These calculated values have been blurred a little, so none is exact.

Density functional theory with approximate r2SCAN meta-GGA puts the lowest energy found at a separation of 3.64 Å relative to the nearest-neighbor pair (charge state 0) for the complex formed by a missing oxygen atom and a missing magnesium atom (VO–VMg) in rock-salt magnesia at 1.3 eV.
Property: Em in the (0 0 1) plane; system: interstitial antimony (Sb_i) diffusion in wurtzite gallium(III) nitride (P63mc, #186, triply positive) (remark: In r2SCAN another form that isn't compact lies up to 0.1 eV below the one that the barrier counts from); approximate r2SCAN meta-GGA value: about 1.55 eV.
Approximate HSE06 hybrid DFT | S migration by the interstitial mechanism in YF3 (Pnma, orthorhombic, charge +2) | migration barrier along [0 1 0] | 1.09 eV
Density functional theory with approximate HSE06 hybrid DFT puts the E(-3/-4) - E_VBM for Si on Hf's site next to a vacancy of O in HfO2 (Pca21) at about 5.3 eV.
Question: For Si0.5Ge0.5 on (001) Si with In substitution for either Ge or Si at the interface (1.69×10¹⁴ per cm²) (remark: the alloy is an ordered stand-in), what is the bulk-to-interface segregation energy ΔE_seg (Si0.5Ge0.5 bulk reference) in approximate HSE06 hybrid DFT? Answer: 0.07 eV.
